Estimates from a network trained on simulations for materials that may not exist:

With ML-r²SCAN+D3, we obtain for melt-quenched amorphous S0.65As0.2Ga0.15 (remark: a learned potential made the glass) an estimated gap without tail states of 1.8 eV. Calculations on melt-quenched amorphous Ge0.47Te0.41Sb0.12 with ML-r²SCAN+D3 (remark: a learned potential made the glass) yield an estimated gap without tail states of 1.0 eV. Calculations on melt-quenched amorphous Se0.55Sb0.24As0.21 with ML-DFT-HSE06 (remark: a learned potential made the glass) yield an estimated gap without tail states of 1.9 eV. Calculations on amorphous Si45La33Ta13Mg9 oxide with ML-DFT-r2SCAN (remark: a learned potential made the glass) yield an estimated gap with tail states of 4.3 eV.